Estimated by a model fitted to DFT

At the ML-HSE06 level, the Br_O-Nb_Hf complex in monoclinic HfO2 (P21/c) shows a pair binding energy (Br_O(0) + Nb_Hf(-1) → Br_O–Nb_Hf(-1)) of 0.76 eV.